Compound & Symmetry & Theory & Optical anisotropy Δn \\
\hline
Sr$_{2}$Si & Pnma & ML-r²SCAN & 0.118 \\